Surrogate-model predictions

4H-SiC (P63mc), Ag atom occupying a C site next to interstitial Fe by ML-predicted HSE06 (remark: shallow levels aren't counted) => ε(+1/0) − E_V 1.12 eV
hafnium oxide (Pca21), vanadium at an interstitial site paired with Mg on the Hf site by ML-HSE06 (remark: shallow levels aren't counted) => transition level above valence band (+1/0) 3.19 eV
C (Fd-3m), Be on C's site next to interstitial vanadium (V, which isn't a vacancy) by surrogate DFT-HSE06 (remark: shallow levels aren't counted) => donor level (+1/0) above Ev 2.44 eV
c-Si, extra Mn atom between lattice sites and Ni at an interstitial site side by side by surrogate HSE06 (remark: shallow levels aren't counted) => ε(+1/0) − E_V 0.94 eV